## IrSi/ZnSe(001) interface
ML-r2SCAN meta-GGA results
interface energy E_int: 1.73 J/m²

## Ba2RhO3F (space group P4/nmm)
ML-HSE06 hybrid DFT results
predicted energy gap: 0.50 eV

## fcc Au(110) with a cubic SrPd2(111) overlayer, coincidence cell 4
ML-r²SCAN+rVV10 results
remark: this method failed a lab check
work of separation per unit area: 2.55 J/m²

## hexagonal BN(0001) with a hexagonal Ta3AlC2(0001) overlayer, coincidence cell 2
ML-r²SCAN+rVV10 results
remark: this method failed a lab check
work of separation per unit area: 0.74 J/m²

## Sr2Zr2N2S3 (space group R3), V_Sr center
ML-r²SCAN with HSE06 band edges results
remark: further charges may be stable
(+/0) level relative to the valence band maximum: 0.62 eV

## BaSrMo2O8 (space group I-4m2), (001) slab, from the bulk band edges
ML-r2SCAN meta-GGA results
ionisation energy: 7.76 eV

## GaSb–Al0.5Ga0.5As0.3125Sb0.6875 heterointerface (substrate: GaSb(110))
ML-HSE06 with spin–orbit coupling results
remark: this method failed a lab check
valence band step from Al0.5Ga0.5As0.3125Sb0.6875 to GaSb: 0.31 eV

## Ca3Mn4V2Bi4O20 (space group C2/m)
ML-r²SCAN+U results
electron effective mass: 2.04 m₀

## Ba0.57Hf0.43O1.43 glass
ML-r²SCAN+rVV10 results
remark: a learned potential made the glass
Young's modulus of elasticity: 59 GPa

## β-Al0.5In0.5GaO3–β-AlIn0.5Ga0.5O3 heterointerface (substrate: β-Al1.5In0.25Ga0.25O3(010))
an ML model of a dielectric-dependent hybrid with spin–orbit coupling results
remark: this method failed a lab check
valence band step from β-AlIn0.5Ga0.5O3 to β-Al0.5In0.5GaO3: 0.27 eV

## tetragonal BaCu2O2(001) grown on cubic BaTe(100)
ML-r²SCAN+rVV10 with HSE06 band edges results
valence band step from BaTe to BaCu2O2: -0.37 eV

## As9Ge15Sb10Te66 glass
ML-r²SCAN+rVV10 results
remark: a learned potential made the glass
Young's modulus of elasticity: 20.4 GPa

## 1L-MoTe2 in contact with Tl(0001)
ML-r²SCAN+rVV10 with HSE06 band edges results
remark: this method failed a lab check
electron Schottky barrier: 0.35 eV

## Ga2SiS (space group I-42d), Cr_Ga center, at the allowed chemical potentials that minimize its formation energy
ML-r²SCAN with HSE06 band edges results
remark: further charges may be stable
defect formation energy with E_F halfway between the VBM and CBM: 1.88 eV

## Gd6MoI12 (space group R-3)
ML-r2SCAN meta-GGA results
compression modulus: 15.4 GPa

## BaMg2B8I2O20 (space group P1), I on Ba's site, in the growth that favours it most
ML-r²SCAN with HSE06 band edges results
remark: further charges may be stable
defect formation energy with E_F halfway between the VBM and CBM: 2.00 eV